Q: What does ML-DFT (r2SCAN) give for HfRu on Si(111)?
A: The interfacial energy is 0.85 J/m2.

Q: What does ML-DFT (r2SCAN) give for IrSnTi₆ (Pm-3)?
A: The bulk modulus B is 142 GPa.

Q: What does ML-DFT (r2SCAN) give for a neutral N vacancy in Ti4BN3 (Pm-3m) (N-rich)?
A: The formation energy E_f is 3.23 eV.

Task: estimate the ML-DFT (r2SCAN) result for ZrNb2C3 (P-3m1).
Answer: Drude plasma energy ħΩ_p 5.55 eV

Task: estimate the ML-r2SCAN+rVV10 result for amorphous Hf₀.₇₂Lu₀.₂₈O₁.₇N₀.₁₁ (remark: a learned potential made the glass).
Answer: elastic modulus (E) 143 GPa

Q: What does ML-r2SCAN+rVV10 give for As₂Mg₇Te₆Zn₂ (P-3m1)?
A: The predicted Eg is 0.98 eV.

Q: What does ML-r2SCAN+rVV10 give for Y12Al7P (I4/mcm)?
A: The Drude plasma energy ħΩ_p is 1.26 eV.

Task: estimate the ML-r2SCAN+rVV10 with HSE06 band edges result for the TiSi₂(111) (Fddd)/cubic AlP(110) interface (remark: this method failed a lab check).
Answer: electron Schottky barrier 0.63 eV

Task: estimate the ML model of a dielectric-dependent hybrid + SOC result for β-Al1.25In0.5Ga0.25O3/β-Al1.5In0.5O3 on β-Al1.25In0.5Ga0.25O3(−201) (remark: this method failed a lab check).
Answer: electron barrier from the first layer into the second layer 0.36 eV

Task: estimate the ML-DFT (r2SCAN) result for a Co₃Cd gate on a-HfO₂ (remark: a learned potential made the glass; this method failed a lab check).
Answer: effective work function 3.89 eV

Q: What does ML-DFT (r2SCAN) give for PdGa on AlGaN2(0001)?
A: The interfacial energy is 1.63 J/m2.

Task: estimate the ML-r2SCAN+D4 result for the NbRb₂Se₃(011) surface (P-1).
Answer: surface energy σ 0.20 J/m2

Q: What does ML-r2SCAN, quasi-harmonic to first order give for Mn₅Pd₁₀Si₁₆ (F-43m)?
A: The average linear CTE at room temperature (r2SCAN) is 11.0 ×10⁻⁶ K⁻¹.

Q: What does ML-DFT (r2SCAN) give for amorphous Zr₃₅Si₅₀B₁₅ (at.%) (remark: a learned potential made the glass)?
A: The mass density ρm is 5.01 g/cm^3.

Q: What does ML-r2SCAN with HSE06 band edges give for Sb substituting for Se in B₂Cu₂S₃Se (C2) (remark: further charges may be stable)?
A: The E(0/−) - E_VBM is 1.05 eV.

Task: estimate the ML-r2SCAN+rVV10 with HSE06 band edges result for the cubic Au(100)/cubic CoAl₂O₄(100) interface (remark: this method failed a lab check).
Answer: electron Schottky barrier 2.74 eV

Q: What does ML-DFT (r2SCAN) give for the (210) surface of TiSi4C5 (I-4)?
A: The E_vac − E_VBM is 5.26 eV.

Q: What does ML-DFT (r2SCAN) give for the Mn₃Nb₂S₈(100) surface (Pbam)?
A: The workfunction is 5.36 eV.

Task: estimate the ML-r2SCAN+rVV10 result for the VN(100)–single-layer WSSe (S side down) interface.
Answer: Wad (unrelaxed) 0.60 J/m2

Task: estimate the ML-r2SCAN+U+rVV10 result for Ni2UO2(PO4)2 (C2/m).
Answer: rigidity modulus 46.1 GPa

Q: What does ML-r2SCAN+rVV10 give for amorphous (ZnO)₀.₆₉₇(Al₂O₃)₀.₁₂₄(TeO₂)₀.₁₈ (remark: a learned potential made the glass)?
A: The E_form is -1.95 eV atom⁻¹.

Q: What does an ML model of a learned potential give for amorphous Si52La38Ti10 oxide?
A: The ρ_mass is 4.09 g/cm^3.

Q: What does ML-DFT (r2SCAN) give for the Au₅Ni(010) surface (C2/m)?
A: The surface energy σ is 1.05 J/m2.

Q: What does ML-r2SCAN+D4 give for Cs₄PtS (P4/mmm)?
A: The ΔEf is -0.67 eV atom⁻¹.

Task: estimate the ML-r2SCAN+rVV10 result for the AsBa₂PrS₂(110) surface (P4bm) (remark: 4f levels left out).
Answer: E_vac − E_VBM 3.54 eV

Task: estimate the ML-r2SCAN+rVV10 result for Sc(0001)/Ti-terminated Ti₅Si₃(10−11) (remark: this method failed a lab check).
Answer: ideal work of separation (W_sep) 3.19 J/m2

Task: estimate the ML-DFT (r2SCAN) result for Cs₄Ga₂Hg₃Lu₂Te₁₂Zn (C2/c) (temperature: 300).
Answer: directionally averaged lattice thermal conductivity κl at room temperature for a monoisotopic composition (Peierls–Boltzmann equation, r2SCAN) 0.269 W/mK

Q: What does ML-DFT (r2SCAN) give for the TaSi₂/ZnO(000-1) metal-semiconductor junction?
A: The interfacial energy is -0.06 J/m2.

Q: What does ML-r2SCAN, from the Fermi surface give for MoFe14Ga (Cmmm)?
A: The average Drude plasma frequency is 3.46 eV.

Task: estimate the ML-DFT (r2SCAN) result for Ba₂O₆PuZr (Fm-3m).
Answer: predicted Eg 1.21 eV

Task: estimate the ML-r2SCAN+rVV10 result for C6H2K2Mo2O4 (Pnma).
Answer: effective hole mass 3.9 mₑ

Q: What does ML-DFT (r2SCAN) give for Mn₂Pd₃ (Cmcm)?
A: The Drude plasma energy ħΩ_p is 3.59 eV.